Estimates for ideal, clean interfaces

Calculations on BaSnF6(10-10) covered by Sr3SnO(100) with estimated r2SCAN+rVV10 (remark: this method failed a lab check: work of separation) yield a work of separation of 2.12 J/m².
With estimated r2SCAN+rVV10, we obtain for Sr2NI(10-14) covered by YbHg(110) (remark: this method failed a lab check: work of separation) a work of separation of 0.96 J/m².
Calculations on HfS2(0001) covered by CaSO4(001) with estimated r2SCAN+rVV10 yield a work of separation of 0.23 J/m².
With estimated r2SCAN+rVV10, we obtain for R-3m Bi(0001) on Fd-3m Ge(100) (remark: this method failed a lab check: work of separation) a work of separation of 0.74 J/m².